Output of a DFT surrogate for materials that may not exist (not calculations):

When the interface of InₓGa₁₋ₓAs (x = 0.3125) with GaAs grown on GaAs(110) is calculated with ML-HSE06 + spin-orbit coupling (remark: this method failed a lab check), the conduction band offset Ec(GaAs) − Ec(In₀.₃₁₂₅Ga₀.₆₈₇₅As) is 0.23 eV. When SiS2O8 [P-3c1] (at 300 K) is calculated with ML-r2SCAN meta-GGA, the lattice thermal conductivity κl in the absence of isotopic disorder is 6.0 W/mK.